Surrogate-model predictions

1. Nb, Lu_Nb with a neighbouring V_Nb, bcc: ML-estimated r2SCAN kinetic barrier to long-range diffusion 1.15 eV
2. SiC (P63mc), vacancy-mediated Sn_C (V_C partner) [+2], 4H: ML-HSE06 activation energy for migration 6.77 eV
3. In2O3, O-site N with an adjacent O vacancy with charge -1, bixbyite: ML-estimated r2SCAN migration barrier 2.29 eV
4. Cu2O (Pn-3m), P_int with charge +3, cuprite: surrogate r2SCAN migration barrier 1.11 eV
5. MgO (Fm-3m), Mn(Mg) diffusing via V(Mg) with charge -1, rock-salt: ML-estimated r2SCAN migration barrier 2.34 eV
6. Si, substitutional Cr on the Si sublattice diffusing with a Si vacancy with charge +1, diamond-cubic: ML-r2SCAN migration barrier 1.58 eV
7. GeO2 (P42/mnm), Sb in interstitial configuration carrying total charge +5, rutile: ML-HSE06 migration barrier 1.98 eV
8. WS2 (P63/mmc), P migration by the interstitial mechanism, bulk 2H, charge -1: ML-predicted HSE06 long-range migration barrier 1.15 eV